Estimated by a model fitted to DFT

According to ML-predicted DFT-HSE06, the Cl–Sc complex (Clᵢ–Sc_Si) in 4H-silicon carbide (remark: shallow levels aren't counted) has a (0/2-) defect level above the top of the valence band of 2.81 eV.
According to ML-estimated DFT-HSE06, Nb on Hf's site next to Ta on Hf's site in HfO2 (Pca21) has a binding energy of the complex (energy released on pairing) for Nb_Hf³⁻ + Ta_Hf⁵⁻ ⇌ (Nb_Hf–Ta_Hf)⁸⁻ of -1.06 eV.
According to ML-estimated DFT-HSE06, the Ca–Al complex (Ca_Si–Al_Si) in α-quartz silica has a binding energy of the complex (energy released on pairing) for Al_Si⁰ + Ca_Si¹⁺ ⇌ (Al_Si–Ca_Si)¹⁺ of 1.79 eV.
According to ML-predicted DFT-HSE06, the In–B complex (In_Zr–B_Zr) in monoclinic zirconia (No. 14) (remark: shallow levels aren't counted) has a (2+/1+) defect level above the top of the valence band of 0.26 eV.
According to surrogate DFT-HSE06, Sn hopping between interstitial positions in zinc-blende cadmium telluride (net charge 0) has a migration barrier of 0.63 eV.
At the ML-estimated DFT-HSE06 level, Ta hopping between interstitial positions in θ-alumina (net charge +5) shows a migration barrier of 2.38 eV.
At the surrogate DFT-HSE06 level, the Zn–Re complex (Zn_W–Re_W) in 2H-tungsten diselenide (No. 194) shows a binding energy of the complex (energy released on pairing) for Re_W⁰ + Zn_W³⁻ ⇌ (Re_W–Zn_W)³⁻ of 1.09 eV.
At the ML-predicted DFT-HSE06 level, the Ta–Si complex (Ta_Sn–Si_Sn) in rutile tin dioxide shows a binding energy of the complex (energy released on pairing) for Si_Sn¹⁺ + Ta_Sn¹⁺ ⇌ (Si_Sn–Ta_Sn)²⁺ of -0.07 eV.